Predictions of a model fitted to DFT for known or invented materials (not calculations)

When the (11-20) surface of La2ZrO5 in R3m (from the bulk band edges) is calculated with ML-HSE, the ionisation energy is 5.75 eV.
We ran ML-HSE on Cr2Pb(SeO4)2(0001) surface in R-3m (from the bulk band edges) and found that its ionisation energy is 5.85 eV.